Rough figures, taken from calculations and perturbed at random.

The approximate r2SCAN value of the electron barrier from GaAs into In₀.₂₅Ga₀.₇₅As for the In₀.₂₅Ga₀.₇₅As-on-GaAs(001) heterointerface is about -0.18 eV.
The short answer is that the approximate HSE06+SOC hole barrier from Ge into GaP₀.₇₅Sb₀.₂₅ for the interface of Ge with GaP₁₋ₓSbₓ (x = 0.25) (substrate: Ge(110)) is 0.71 eV.
The complex binding energy (neutral pair from neutral constituents, positive = bound) for a defect pair of the H interstitial and a substitutional Si impurity at the Ga site in β-gallium(III) oxide (C2/m), according to approximate HSE06, is 0.04 eV.
In this work, the metastable double donor level (2+/+) above Ev for a defect pair of a vacancy on the N sublattice and a substitutional F impurity at the O site in sinoite (disilicon dinitride oxide) (remark: F_O–v_N can rearrange into a lower defect) at the approximate PBE0 level is about 2.65 eV.
With approximate HSE06, the energy barrier for three-dimensional migration for interstitial La (Laᵢ) diffusion in bixbyite yttria (3+ charge state) is 1.5 eV.
For a defect pair of the H interstitial and a substitutional Cl impurity at the O site in baddeleyite (zirconium dioxide), the approximate HSE06 metastable double donor level (2+/+) above Ev is about 4.67 eV.
The short answer is that the approximate HSE06 transition level (3+/+) below Ec for a defect pair of a vacancy on the O sublattice and a substitutional F impurity at the O site in wurtzite zinc(II) oxide is about 1.6 eV.
